Machine-learning estimates, not calculations

| Compound | Functional | Work of separation [J/m²] |
|---|---|---|
| Fddd Sc2Te3(001) on Pa-3 PtAs2(110) | ML-r2SCAN+rVV10 | 1.07 |
| K2PdCl4(001) on PbS(110) | ML-r2SCAN+rVV10 | 0.37 |